# Machine-learning estimates for possibly hypothetical materials (not first-principles results)

Formula	Method	Remark	Work of separation [J/m²]
monoclinic TaSe3 (10-1) on an orthorhombic BaSiO3 (001) substrate	ML-r2SCAN+rVV10	this method failed a lab check	0.29
tetragonal Sn (110) on a cubic Co2MnSi (110) substrate	ML-r2SCAN+rVV10	this method failed a lab check	2.38